Ti₄N₃ in #186
functional: ML-r²SCAN+rVV10
reflectivity for light of wavelength 650 nm: 60 %

RuMnNbTa in #99
functional: ML-DFT-r2SCAN
reflectivity for light of wavelength 650 nm: 56 %

Ru₂RhSr₄ in #12
functional: ML-DFT-r2SCAN
reflectivity for light of wavelength 650 nm: 45 %

Zr3Au2In in P4/mmm
functional: ML-DFT-r2SCAN
reflectivity for light of wavelength 650 nm: 53 %

CsCuIn in #186
functional: ML-DFT-r2SCAN
reflectivity for light of wavelength 650 nm: 48 %

Y5IrAu4 in P4/mmm
functional: ML-DFT-r2SCAN
reflectivity for light of wavelength 650 nm: 54 %

AgNiIn₂P₂ in #187
functional: ML-DFT-r2SCAN
reflectivity for light of wavelength 650 nm: 49 %

Ga₂Pt₃Te₂ in #166
functional: ML-DFT-r2SCAN
reflectivity for light of wavelength 650 nm: 53 %

Te₃LaPd₈ in #160
functional: ML-DFT-r2SCAN
reflectivity for light of wavelength 650 nm: 50 %

Pd₄Ir₈Ga₇Al in #12
functional: ML-DFT-r2SCAN
reflectivity for light of wavelength 650 nm: 57 %

Cd₃Lu in #182
functional: ML-DFT-r2SCAN
reflectivity for light of wavelength 650 nm: 66 %

Zn₂PtIr₂MgY₃ in #38
functional: ML-DFT-r2SCAN
reflectivity for light of wavelength 650 nm: 59 %

AuPt₄Sr₅ in #71
functional: ML-DFT-r2SCAN
reflectivity for light of wavelength 650 nm: 53 %

Ho2InSe in P4/nmm
functional: ML-DFT-r2SCAN
reflectivity for light of wavelength 650 nm: 51 %

ScAuMg in #64
functional: ML-DFT-r2SCAN
reflectivity for light of wavelength 650 nm: 62 %

Ni₅ScP₃ in #63
functional: ML-DFT-r2SCAN
reflectivity for light of wavelength 650 nm: 53 %

Ga₁₀Zn₂₅La₃Sr₂ in #12
functional: ML-DFT-r2SCAN
reflectivity for light of wavelength 650 nm: 70 %

Zn9Co9Pd2Rh4 in P-6
functional: ML-DFT-r2SCAN
reflectivity for light of wavelength 650 nm: 62 %

LaTiIrGa in P4mm
functional: ML-DFT-r2SCAN
reflectivity for light of wavelength 650 nm: 57 %

Cu3Ag3Sn2 in P-6m2
functional: ML-DFT-r2SCAN
reflectivity for light of wavelength 650 nm: 71 %

Zn₆RhMn in #225
functional: ML-DFT-r2SCAN
reflectivity for light of wavelength 650 nm: 56 %

ScU₂N₂ in #123
functional: ML-DFT-r2SCAN
reflectivity for light of wavelength 650 nm: 55 %

Ni₅V₄MgCa₃Ba₈ in #123
functional: ML-DFT-r2SCAN
reflectivity for light of wavelength 650 nm: 52 %

Sm2Y7NiGe3 in C2/m
functional: ML-DFT-r2SCAN
reflectivity for light of wavelength 650 nm: 48 %

Cr₂PdMnO₈ in #65
functional: ML-r²SCAN+U
reflectivity for light of wavelength 650 nm: 28 %

WMoSi in P-3m1
functional: ML-DFT-r2SCAN
reflectivity for light of wavelength 650 nm: 55 %

Au₄Ni₂La₃ in #12
functional: ML-DFT-r2SCAN
reflectivity for light of wavelength 650 nm: 55 %

InPtBa in #12
functional: ML-DFT-r2SCAN
reflectivity for light of wavelength 650 nm: 55 %

Zn₃PtSc₃Si₂ in #189
functional: ML-DFT-r2SCAN
reflectivity for light of wavelength 650 nm: 49 %

Mg5Pd4Si in P4/mmm
functional: ML-DFT-r2SCAN
reflectivity for light of wavelength 650 nm: 74 %

Rh₂Pd₉InLa₃Ca in #195
functional: ML-DFT-r2SCAN
reflectivity for light of wavelength 650 nm: 55 %

AcSb in #225
functional: ML-r²SCAN+rVV10
reflectivity for light of wavelength 650 nm: 34 %